Estimates, from a fitted model

For each compound: ML-estimated thermal conductivity λ [W/(m K)]; ML-estimated Vickers hardness [GPa]; ML-estimated highest zone-centre phonon frequency [cm⁻¹]; ML-estimated formation enthalpy [eV/atom]; ML-estimated Young's modulus [gigapascals]
LiTe2Tl3, 0.50 0.75 225 -0.46 25.2
In2Ir2Se11Y2Zn, 1.17 3.07 254 -0.97 64
Ag3AlB7, 33.8 12.5 1102 0.03 206
Ga2GeSe6Sr, 0.70 4.19 306 -0.97 52
HfSe5, 3.38 1.79 280 -0.74 33.7
Ag3SbSe4, 0.435 0.98 231 -0.15 31.0
Ba0.4Pb0.6S, 0.86 1.12 237 -1.28 55
Cl2IK3O11, 0.89 0.94 1030 -0.80 25.6
Na0.06Tl3Ag0.94Te2, 0.334 0.76 141 -0.27 29.3
LaP1.84As0.16, 1.76 5.8 395 -1.23 101
BeHg2In4Te10Zn, 0.84 1.51 389 -0.38 42.1
FeGa5HLu3O14, 3.40 10.2 1145 -2.61 173
SrSnP1.1As0.9 (I-42d), 1.70 3.93 335 -0.68 57
CaS0.1H2O1.9, 8.5 2.31 3934 -2.01 49.4
K8SbSn2, 0.61 0.78 161 -0.35 15.5
Zn0.93Be0.07Se, 6.4 1.78 390 -0.87 79
Na3Gd3P2W6O29, 2.37 5.5 1058 -2.68 101
CuF2SbSe, 0.94 1.75 389 -1.33 50
Co2O4Sr, 5.1 8.5 691 -1.88 145
Al5As2Sb3, 21.7 4.65 362 -0.38 87
Ge3Rh2, 10.8 7.0 279 -0.47 174
Mn0.97Fe0.02Mg0.004Ca0.001CO3, 4.56 2.45 1442 -1.84 115
AsBr5Cl8Re2, 0.96 1.08 436 -0.64 15.6
BaF10HoP, 1.06 2.01 822 -3.70 41.6
CdSnSb2, 3.41 2.15 190 -0.05 48.3
W0.8Te0.2O3, 5.6 7.6 1023 -1.94 161
GeSiTe3, 1.31 1.57 489 -0.16 31.8
As7GdMo3, 4.44 6.3 317 -0.52 192
Sn3B4Pt, 27.8 11.1 706 -0.13 200
AlF8Li2Nd, 2.48 3.44 613 -3.88 89
PdCsF3, 2.72 2.09 412 -2.21 53
Ba4Hf3S10, 1.02 3.13 400 -2.12 87